Approximate values from a learned model (not simulated directly).

berlinite-type AlPO4(10−12)/TiN(001) interface | ML-r2SCAN+rVV10 (remark: this method failed a lab check) | work of separation W_sep: 0.59 J m-2
MgSe0.6875S0.3125/AlSb0.5625As0.4375 interface, strained to InP (001) | ML-HSE06 + spin-orbit coupling (remark: this method failed a lab check) | conduction band offset ΔEc (positive if lower in MgS0.3125Se0.6875): 0.09 eV
TaMn2SbMo2O12 in Pna21 | ML-r2SCAN+U (remark: without LO-TO splitting) | maximum zone-center phonon frequency (no LO-TO splitting): 882 cm⁻¹
Ti2FePdSb2 in I-42d | ML-hybrid DFT (HSE06) | high-frequency dielectric constant: 18.5
Ba8Sr2Te9 in R-3m, (0001) slab | ML-DFT (r2SCAN) | work function: 2.58 eV
melt-quenched amorphous (PbO)$_{0.85}$(SiO$_2$)$_{0.15}$ | ML-DFT (r2SCAN) (remark: a learned potential made the glass) | static dielectric constant: 18.2
amorphous InSbS (atomic ratio In:Sb:S = 19:49:32) | ML-r2SCAN with HSE06's shift (remark: a learned potential made the glass; this method failed a lab check) | predicted Tauc optical gap: 0.29 eV
Ce2PaN4 in Pbam | ML-DFT (r2SCAN) | plasma frequency ωp: 0.86 eV
amorphous Nb25.8Zr3.2O71 | ML-r2SCAN with HSE06's shift (remark: a learned potential made the glass; this method failed a lab check) | predicted Tauc optical gap: 4.17 eV
Ni(100)/single-layer ZrS2 contact | ML-r2SCAN+rVV10 with HSE06 band edges (remark: this method failed a lab check) | n-type SBH: 0.54 eV
Cs2ReBr2Cl4 in I4/mmm | ML-r2SCAN+rVV10 | valence-band hole effective mass: 3.4 m₀
orthorhombic NiSb2(010) on top of monoclinic Ta2O5(100) | ML-r2SCAN+rVV10 with HSE06 band edges (remark: this method failed a lab check) | n-type SBH: 0.70 eV